Rough figures, taken from calculations and perturbed at random

| Formula | Space group | Case | Theory | Remark | Result |
|---|---|---|---|---|---|
| 4H-silicon carbide | - | migration of the Cu interstitial, q = +1 | approximate hybrid DFT (HSE06) | - | ΔE<sub>m</sub> for 3D migration 1.96 eV |
| TiO2 | I41/amd | Y migration by the vacancy mechanism, anatase, on Ti's site, paired with a vacancy of Ti, charge -5 | approximate DFT (r2SCAN) | The guest and the vacancy have formal charges of one sign, so they may repel, and be kept together only by the definition | migration barrier along [0 1 0] 2.05 eV |